Compound & Symmetry & System & Theory & Remark & Result \\
\hline
manganese calcium bromide (Mn$_2$CaBr$_6$) & #162 & - & ML-r2SCAN+rVV10 & - & shear modulus μ 11 GPa \\
Ti5TaP5 & C2/m & (010) surface & ML-RPBE & - & ΔE_N (RPBE) -1.7 eV \\
yttrium lutetium hafnium sulfide (Y$_2$Lu$_2$Hf$_3$S$_{12}$) & #166 & (0001)-oriented surface, from the bulk band edges & ML-HSE06 hybrid DFT & - & VBM depth below vacuum 7.2 eV \\
Nb$_{0.8}$Ba$_{0.2}$O$_{2.2}$/4H-SiC heterojunction & - & - & ML-r2SCAN with hybrid band edges & a learned potential made the glass; this method failed a lab check & electron barrier height -0.2 eV \\
BaSnO$_3$/KTa$_{0.25}$Sb$_{0.75}$O$_3$ interface, pseudomorphic on KNbO$_3$(001) & - & - & an ML model of a dielectric-dependent hybrid + SOC & this method failed a lab check & ΔE$_v$ (first layer relative to the second layer) 0.0 eV \\
BaZrO$_3$ (barium zirconate) & #140 & K at the Ba position (KBa) & ML-r2SCAN with HSE06 band edges & further charges may be stable & (1+/0) defect level above the top of the valence band 0.5 eV \\
intermetallic V$_2$WMn$_3$ & #123 & - & ML-r2SCAN meta-GGA & - & formation energy -0.1 eV per atom \\
CuP2O4 & P42/mbc & Cu migration by the vacancy mechanism, charge: 2, path: the easiest & ML-HSE06 on a learned potential's paths & - & migration energy 0.9 eV \\